Values estimated by a neural network for materials that may not exist (not first-principles results).

## LaYInGa (Cm)
ML-r2SCAN results
bulk modulus B0: 57 GPa

## AgAlP2S6 (C2)
ML-r2SCAN+rVV10 results
bulk modulus B0: 37 GPa

## Lu3Co11B4 (P6/mmm)
ML-r2SCAN results
bulk modulus B0: 184 GPa

## V4Mo3Cr (P42/n)
ML-r2SCAN results
bulk modulus B0: 195 GPa

## YNi2Zn3 (P4/mmm)
ML-r2SCAN results
bulk modulus B0: 110 GPa

## Na2FeBi6Pt2 (P-1)
ML-r2SCAN+rVV10 results
bulk modulus B0: 41 GPa

## Pb2InSbSe5 (Pnma)
ML-r2SCAN results
bulk modulus B0: 24 GPa

## SnPtZnIn (R3m)
ML-r2SCAN results
bulk modulus B0: 94 GPa